| crystal | symmetry | case | theory | remark | EA [eV] |
|---|---|---|---|---|---|
| Ba2 Cu1 O7 Si2 | P-421m, No. 113 | (001) face, from the bulk band edges | ML-HSE06 | - | 0.15 |
| Bi1 F1 Mo1 O4 | C2/m, No. 12 | (20-1) face, from the bulk band edges | ML-HSE06 | - | 3.65 |
| C18H16ZnN14O2 | P-1, No. 2 | (10-1) face, from the bulk band edges | ML-HSE06 | - | 2.39 |
| Ag1 Al1 F6 Ni1 | P-31c, No. 163 | (0001) face, from the bulk band edges | ML-r²SCAN+U | - | 2.61 |
| Mg2HgCaS4 | I-42m | (102) surface, from the bulk band edges | ML-HSE06 | - | 3.52 |
| Hf1 O6 Sn1 Sr2 | P4/mmm, No. 123 | (110) face, from the bulk band edges | ML-HSE06 | - | 2.62 |
| Na2 O6 Si1 Te1 | P-31c, No. 163 | (10-11) face, from the bulk band edges | ML-HSE06 | - | 2.21 |
| Be1 Cd2 Po2 Te1 | Cmcm, No. 63 | (010) face, from the bulk band edges | ML-HSE06 | - | 3.97 |
| Gd1 P1 S1 | Pnma, No. 62 | (001) face, from the bulk band edges | ML-HSE06 | - | 4.84 |
| Ca3 Ni1 O16 Sn10 Zn1 | I-42m, No. 121 | (102) face, from the bulk band edges | ML-r²SCAN+U | - | 3.22 |
| Cr1 O7 P2 Rb1 | P21/c, No. 14 | (110) face, from the bulk band edges | ML-r²SCAN+U | - | 2.68 |
| Cd1 F1 O1 | P-1, No. 2 | (10-1) face, from the bulk band edges | ML-r²SCAN | - | 4.03 |
| Pb2SnO4 | Pbam | (110) surface, from the bulk band edges | ML-r²SCAN | - | 2.93 |
| O6 Sc1 Y3 | Ia-3, No. 206 | (110) face, from the bulk band edges | ML-r²SCAN | - | 0.94 |
| Ba1 Cr1 O6 Te1 | P-31c, No. 163 | (0001) face, from the bulk band edges | ML-r²SCAN | - | 2.22 |
| In1 N2 Y1 | Pna21, No. 33 | (110) face, from the bulk band edges | ML-r²SCAN | - | 2.53 |
| palladium(IV) fluoride | Fdd2, No. 43 | (010) face, from the bulk band edges | ML-r²SCAN | - | 8.07 |
| As5 Cu1 Mg2 Sn2 Sr1 | Pnnm, No. 58 | (100) face, from the bulk band edges | ML-HSE06 | - | 3.64 |
| TbRuO3 | P-31m | (10-11) surface, from the bulk band edges | ML-HSE06 | 4f levels left out | 3.59 |
| titanium disulphide | C2/m, No. 12 | (001) face, from the bulk band edges | ML-HSE06 | - | 5.56 |
| WSi2O6 | P42/mnm | (101) surface, from the bulk band edges | ML-r²SCAN+U | - | 3.90 |
| Ac1 S3 | P21/m, No. 11 | (11-1) face, from the bulk band edges | ML-HSE06 | - | 3.13 |
| Al1 In2 S3 Sc1 Se3 | P21/c, No. 14 | (010) face, from the bulk band edges | ML-r²SCAN | - | 4.71 |
| Cs6Na4Ca5Cl20 | Pc | (010) surface, from the bulk band edges | ML-r²SCAN+rVV10 | - | 1.10 |
| Ba2 N1 O3 P1 | Pnma, No. 62 | (010) face, from the bulk band edges | ML-HSE06 | - | -0.24 |
| Ce1 Rb2 Se6 U2 | C2/m, No. 12 | (11-1) face, from the bulk band edges | ML-HSE06 | - | 3.24 |
| Ba2 Ga1 Li1 S4 | P21/m, No. 11 | (10-1) face, from the bulk band edges | ML-HSE06 | - | 1.71 |
| SnSiSe2 | R3 | (01-12) surface, from the bulk band edges | ML-HSE06 | - | 3.71 |
| manganese(VI) oxide | C2/m, No. 12 | (20-1) face, from the bulk band edges | ML-r²SCAN+U+rVV10 | - | 6.95 |
| monoclinic sodium hexafluoroscandate | - | (10-1) face, from the bulk band edges | ML-r²SCAN | - | 1.22 |
| In3 Na1 S5 | Pbam, No. 55 | (100) face, from the bulk band edges | ML-r²SCAN | - | 4.71 |
| Ba2AcBiRh2O8 | Pbam | (110) surface, from the bulk band edges | ML-HSE06 | - | 2.45 |